Estimates for ideal, clean interfaces

{"compound": "Sr(001) on BaSO4(100) (baryte structure)", "method": "ML-r2SCAN+rVV10", "remark": "this method failed a lab check: a work of adhesion's change between two substrates", "ideal work of separation [J/m2]": 0.9}
{"compound": "MoSi2(101)/PrHg(110)", "method": "ML-r2SCAN+rVV10", "ideal work of separation [J/m2]": 2.6}